Neural-network predictions for known or invented materials (not first-principles results)

| Compound | Symmetry | Theory | Average electron effective mass [m_0] |
|---|---|---|---|
| C18H24CuBr2Zn12 | P-1 | ML-r2SCAN+rVV10 | 3.9 |
| Li2Sc2MgCl6 (lithium scandium magnesium chloride) | Cc | ML-r²SCAN | 4.7 |
| NaCaAlCl6 (sodium calcium aluminum chloride) | C2 | ML-r2SCAN+rVV10 | 0.86 |
| Sc11Nb3O24 (scandium niobium oxide) | P1 | ML-r²SCAN | 7.8 |